Estimates, from a fitted model

# ML-estimated volume per atom [Å³]; ML-estimated heat of formation [eV/atom]
P$_{0.9}$Sb$_{0.1}$ is 21 -0.03
Na2ZnSnSe4 is 26 -0.88
ZnBiOF is 16.5 -1.63
Fe0.3Sr0.7CO3 is 12.2 -2.22
Al$_{2}$Er$_{2}$H$_{2}$TeO$_{10}$ is 10.4 -2.71
K2BiCl4O2 is 26 -1.35
Lu$_{9}$Ga$_{3}$W$_{2}$N$_{5}$ is 17.0 -1.19
La$_{3}$BeErS$_{7}$ is 22 -2.22
Hg3Au2O6 is 15.5 -0.32
NaPH$_{4}$Pt$_{2}$O$_{6}$ is 11.2 -1.36
Ca$_{2}$Ta$_{2}$Ge$_{3}$O$_{15}$ is 12.9 -2.64
Ti$_{2}$N$_{2}$O is 11.1 -2.05
Rb2Al2As3 is 29 -0.70
CoNb2F12 is 13.9 -3.03
Cu$_{4}$N$_{4}$Ce$_{3}$ is 14.4 -0.94
Br2C2H11O4V is 10.9 -0.82
K$_{6}$Te$_{4}$In$_{0.9}$Sb$_{0.1}$Cl is 37 -1.25
CdSiAs is 22 -0.13
Ba$_{2}$CaTlCu$_{2}$O$_{7}$ is 14.3 -1.91
Sr$_{2}$CoN$_{2}$Br is 21 -1.09
ZnPH$_{6}$ClO$_{5}$ is 10.8 -1.35
Mn$_{2}$NbZn$_{2}$Rh$_{2}$ is 14.5 -0.40
Be$_{3}$P$_{4}$Li$_{20}$C$_{4}$N$_{2}$O$_{12}$ (C2/c) is 10.7 -1.80
Ho4CoCd is 25 -0.28